Surrogate-model predictions for real and hypothetical materials.

According to ML-r2SCAN with HSE06 band edges, the LaS/AlN(000-1) metal-semiconductor junction (remark: this method failed a lab check) has a Schottky barrier Φn of 2.81 eV.